Estimated by a model fitted to DFT

| Crystal | Space group | System | Method | Remark | Result |
|---|---|---|---|---|---|
| tetragonal SrTiO3 | - | lanthanum on the strontium site paired with rhenium substituting for strontium | ML-estimated HSE06 | shallow levels aren't counted | +2/+1 transition level relative to the CBM (downward) 0.41 eV |
| beta-Si3N4 | - | Be on Si's site next to Li on Si's site | ML-estimated HSE06 | - | association energy for Be_Si(0) + Li_Si(+1) → Be_Si–Li_Si(+1) 1.57 eV |
| MgO | Fm-3m | substitutional As on the O sublattice paired with F on the O site | ML-HSE06 | shallow levels aren't counted | energy of the +4/+3 transition above the valence band top 0.64 eV |
| monoclinic HfO2 | P21/c | B on Hf's site next to a vacancy of O | ML-estimated HSE06 | - | charge-conserving binding energy for B_Hf(-2) + v_O(-1) → B_Hf–v_O(-3) 0.91 eV |
| α-Al2O3 | - | As atom at an interstitial site with charge +3 | ML-estimated r2SCAN | - | diffusion barrier 3.05 eV |
| AlAs | F-43m | Br interstitial in the -1 charge state, zinc-blende | estimated HSE06 | - | migration enthalpy 1.15 eV |
| wurtzite ZnO | - | Ti_Zn substitutional defect with an interstitial Zn atom as its nearest neighbour | ML-estimated HSE06 | shallow levels aren't counted | ε(+3/+2) referenced to the valence band edge 1.72 eV |
| YF3 | Pnma | interstitially diffusing S carrying total charge -2, orthorhombic | estimated HSE06 | - | migration barrier 1.01 eV |
| silicon | - | C_i interstitial paired with a Ni_i interstitial | ML-predicted HSE06 | - | fixed-charge binding energy (q = -1) 0.92 eV |
| TiO2 | I41/amd | interstitial Cr atom carrying total charge +4, anatase | surrogate r2SCAN | - | migration barrier 1.34 eV |
| bixbyite Y2O3 | - | S_O-Zr_Y complex | estimated HSE06 | - | binding energy of the 0 complex 0.57 eV |
| YOF | R-3m | Br interstitial in the +3 charge state, rhombohedral | ML-estimated r2SCAN | - | kinetic barrier to long-range diffusion 1.73 eV |
| 4H-SiC | - | one H atom in place of a host C atom directly beside Ge occupying one C site | ML-estimated HSE06 | - | binding energy with the Fermi level at the conduction band's bottom 0.89 eV |
| bulk 2H-WSe2 | - | Ge_W-P_Se complex | ML-estimated HSE06 | - | fixed-charge binding energy for Ge_W(-2) + P_Se(-1) → Ge_W–P_Se(-3) -0.99 eV |
| zinc-blende SiGe | F-43m | B_Si-N_i complex, an ordered alloy | ML-HSE06 | shallow levels aren't counted | ε(0/-1) referenced to the valence band edge 0.67 eV |
| Ge | Fd-3m | Mn_Ge–V_Ge complex in charge state -1, diamond-cubic | surrogate r2SCAN | - | migration enthalpy 1 eV |
| ZrO2 | P42/nmc | Pd interstitial carrying total charge +2, tetragonal | ML-r2SCAN | - | migration enthalpy 2.29 eV |
| wurtzite GaN | P63mc | vacancy on the Ga sublattice paired with N at an interstitial site at nearest-neighbour distance | ML-predicted HSE06 | - | binding energy (positive if they attract) (v_Ga(-2) + N_i(0) → v_Ga–N_i(-2)) 3.19 eV |
| cubic diamond (C) | - | complex of a Pt_C substitution and tin on the carbon site | ML-HSE06 | - | defect-pair binding energy for Pt_C(+1) + Sn_C(0) → Pt_C–Sn_C(+1) 1.04 eV |
| Hf0.5Zr0.5O2 in hafnia's polar orthorhombic form, with Hf and Zr in alternate (001) planes | - | 1NN complex of a single Ag atom replacing Zr with Fe on the Hf sublattice | estimated HSE06 | - | binding energy (positive if they attract) (Ag_Zr(+1) + Fe_Hf(+1) → Ag_Zr–Fe_Hf(+2)) 0.25 eV |
| alpha-quartz SiO2 | P3221 | single Nb atom replacing Si with a single S atom replacing O as its nearest neighbour | estimated HSE06 | shallow levels aren't counted | (+1/0) level measured from the valence band maximum 4.42 eV |
| GeO2 | P42/mnm | interstitial B in charge state +3, rutile | ML-predicted r2SCAN | - | migration energy 1.04 eV |
| h-BN | P63/mmc | first-neighbour pair formed by the V_N defect and the N_B substitutional defect | ML-estimated HSE06 | - | binding energy for N_B(+1) + v_N(+1) → N_B–v_N(+2) 0.36 eV |
| InGaZnO4 | P2/m | 1NN complex of Li substituting for Zn with one Mg atom in place of a host Ga atom, an ordered alloy | ML-HSE06 | shallow levels aren't counted | +1/0 level relative to the VBM 0.26 eV |